Within ML-DFT-r2SCAN, a-La17.3Si15.8Y3.7O63.2 (remark: a learned potential made the glass) is found to have a formation energy E_f of -3.44 eV/atom. Within ML-r2SCAN+D3, amorphous Ge36As9S27Se28 (remark: a learned potential made the glass) is found to have a formation energy E_f of -0.16 eV/atom. Within ML-DFT-r2SCAN, a-Ge26.7Y8O65.3 (remark: a learned potential made the glass) is found to have a formation energy E_f of -2.42 eV/atom. Within ML-r2SCAN+D3, amorphous Ge38Sb6Te56 (remark: a learned potential made the glass) is found to have a formation energy E_f of 0.04 eV/atom. Within ML-DFT-r2SCAN, a-Al23.7Ti6.9La5.7Si1.9O61.8 (remark: a learned potential made the glass) is found to have a formation energy E_f of -3.23 eV/atom. amorphous S23As35Se42 was studied in ML-r2SCAN+D3 (remark: a learned potential made the glass), where its formation energy E_f equals -0.02 eV/atom. amorphous silicon-selenium-sulfur (21 at.% Si, 74 at.% Se and 5 at.% S) was studied in ML-r2SCAN+D3 (remark: a learned potential made the glass), where its formation energy E_f equals -0.23 eV/atom. Within ML-r2SCAN+D3, amorphous arsenic-antimony-selenium (29 at.% As, 12 at.% Sb and 59 at.% Se) (remark: a learned potential made the glass) is found to have a formation energy E_f of -0.06 eV/atom. Within ML-DFT-r2SCAN, a-Si22Al12La6O38.4N21.6 (remark: a learned potential made the glass) is found to have a formation energy E_f of -2.39 eV/atom. amorphous gallium-silicon-antimony-selenium-sulfur (12 at.% Ga, 5 at.% Si, 51 at.% Sb, 25 at.% Se and 7 at.% S) was studied in ML-r2SCAN+D3 (remark: a learned potential made the glass), where its formation energy E_f equals -0.17 eV/atom. a-Si30.7Sc4.2O59.9N5.2 was studied in ML-DFT-r2SCAN (remark: a learned potential made the glass), where its formation energy E_f equals -2.80 eV/atom. Within ML-DFT-r2SCAN, a-Mg46.2Y5.1O37.9N10.7 (remark: a learned potential made the glass) is found to have a formation energy E_f of -2.26 eV/atom. amorphous antimony-selenium (51 at.% Sb and 49 at.% Se) was studied in ML-r2SCAN+D3 (remark: a learned potential made the glass), where its formation energy E_f equals -0.14 eV/atom. Within ML-r2SCAN+D3, amorphous silicon-antimony-tellurium-selenium (9 at.% Si, 24 at.% Sb, 41 at.% Te and 26 at.% Se) (remark: a learned potential made the glass) is found to have a formation energy E_f of -0.09 eV/atom. amorphous germanium-antimony-tellurium-selenium (31 at.% Ge, 11 at.% Sb, 53 at.% Te and 5 at.% Se) was studied in ML-r2SCAN+D3 (remark: a learned potential made the glass), where its formation energy E_f equals 0.02 eV/atom. Within ML-DFT-r2SCAN, a-Y16.2Al7.7Si7.3Sc7.3O61.5 (remark: a learned potential made the glass) is found to have a formation energy E_f of -3.47 eV/atom. amorphous germanium-arsenic-tellurium-selenium (14 at.% Ge, 6 at.% As, 18 at.% Te and 62 at.% Se) was studied in ML-r2SCAN+D3 (remark: a learned potential made the glass), where its formation energy E_f equals -0.05 eV/atom. Within ML-DFT-r2SCAN, amorphous Y60V40 oxide (remark: a learned potential made the glass) is found to have a formation energy E_f of -3.16 eV/atom. Within ML-DFT-r2SCAN, a-Al25.2Si13.2Sr4.3O35N22.4 (remark: a learned potential made the glass) is found to have a formation energy E_f of -2.31 eV/atom. amorphous germanium-arsenic-antimony-tellurium-sulfur (31 at.% Ge, 13 at.% As, 9 at.% Sb, 13 at.% Te and 34 at.% S) was studied in ML-r2SCAN+D3 (remark: a learned potential made the glass), where its formation energy E_f equals -0.07 eV/atom. amorphous S53Ti41Sc6 oxide was studied in ML-DFT-r2SCAN (remark: a learned potential made the glass), where its formation energy E_f equals -2.44 eV/atom. amorphous Si41Ta30Al29 oxynitride with 17% N was studied in ML-DFT-r2SCAN (remark: a learned potential made the glass), where its formation energy E_f equals -2.59 eV/atom. Within ML-DFT-r2SCAN, amorphous Ge48Ca46Ti6 oxide (remark: a learned potential made the glass) is found to have a formation energy E_f of -2.68 eV/atom. amorphous Sr68Ta26Si6 oxide was studied in ML-DFT-r2SCAN (remark: a learned potential made the glass), where its formation energy E_f equals -3.12 eV/atom.